EuNi2Al9 in P6/mmm, Eu migration by the vacancy mechanism, path: the easiest | ML-r2SCAN on a learned potential's paths | migration barrier: 2.02 eV
RhIrGe₂ in Pmn2₁, Irᵢ diffusion, path: the easiest | ML-r2SCAN on a learned potential's paths | migration barrier: 1.12 eV